Al6ZnInSbTe10 (space group P-6m2), Co on Zn's site, in the growth that favours it most
functional: ML-r²SCAN+rVV10 with HSE06 band edges
remark: further charges may be stable
formation energy with Fermi level in mid gap: 0.78 eV

SnBaS3 (space group Pnma), bismuth substitutional on sulfur (Bi_S), Δμ at the growth limit of lowest defect ΔH_f
functional: ML-r²SCAN+rVV10 with HSE06 band edges
remark: further charges may be stable
formation energy with Fermi level in mid gap: 1.83 eV